Estimated by a model fitted to DFT

ML-estimated hybrid DFT (HSE06) run on polar orthorhombic HfO2 (Pca2_1), interstitial vanadium paired with Mn at the Hf position (remark: shallow levels aren't counted) finished: (3−/4−) thermodynamic transition level below the conduction band edge = 0.7 eV